Estimates, from a fitted model

# ML-estimated linear thermal expansivity [10⁻⁶/K]; ML-estimated bulk modulus [GPa]
RhCaF6, 26, 11.2
Nb0.3Mn2.7, 16, 125
Cr2PbCs2O8, 23, 31.9
InLiP2O7, 9, 76
GaIn3O6, 8, 188
Bi0.9Se0.1, 15, 36.1
Lu0.9Tm0.1, 10, 47.9
cubic Ca1.91Y2.09Bi3 (#220), 16, 53
Ru2La2Se7, 13, 77
Be3Cs4P3O12Cl, 20, 47.4
Nb3P7, 7.4, 167
SbPt2, 11, 178
Pm2Se3, 13, 76
Ti2AlC0.53N0.47, 8, 155
RhAs4, 9, 132
Fe0.9Sc0.1, 11, 138
Li24P136, 13, 30.7
CdFCl0.8Br0.2, 21, 46.8
Ag3SiSe4, 11, 44.8
KCrSi2O6, 10, 105
Hf0.9Yb0.1C0.97 (Fm-3m), 7.0, 235
InVTaC, 9, 183
CdKP, 23, 35.2
cubic BiZr2RbO6 (#221), 6.4, 125